A fitted model's guesses (not first-principles results):

We ran ML-r2SCAN+U+rVV10 on Mn(AuO3)(SO4) [P2_1/m, monoclinic] and found that its electron effective mass is 2.38 m₀.
When Mg8Zn12Ag5As15 [P1] is calculated with ML-r2SCAN, the electron effective mass is 0.110 m₀.
We ran ML-r2SCAN on Li2CSiO2N2 [Pmn2_1, orthorhombic] and found that its electron effective mass is 0.77 m₀.
When ordered In0.5Al0.5F2 [C2/c, monoclinic] is calculated with ML-r2SCAN, the electron effective mass is 0.74 m₀.
We ran ML-r2SCAN on Np3OsW2O12 [Ibam, orthorhombic] and found that its electron effective mass is 4.8 m₀.
When BaAu3GaS4 [Pc, monoclinic] is calculated with ML-r2SCAN+rVV10, the electron effective mass is 0.48 m₀.
When Rb2KYF6 [Cc] is calculated with ML-r2SCAN, the electron effective mass is 0.58 m₀.
We ran ML-r2SCAN on α-Li3AlH6 and found that its electron effective mass is 0.56 m₀.
When MnGa2O4 [Imma] is calculated with ML-r2SCAN+U, the electron effective mass is 0.273 m₀.
When CsCaThAgSe4 [C2/m, monoclinic] is calculated with ML-r2SCAN+rVV10, the electron effective mass is 0.86 m₀.
When TlIrF7 [Pnma, orthorhombic] is calculated with ML-r2SCAN, the electron effective mass is 14.9 m₀.
We ran ML-r2SCAN on Ba3Ta2Nb4O18 [P-1, triclinic] and found that its electron effective mass is 2.72 m₀.